Surrogate-model predictions

- Fm-3m YB12(110) on Pnma HfSi(001): estimated r2SCAN+rVV10 work of separation 2.9 J/m²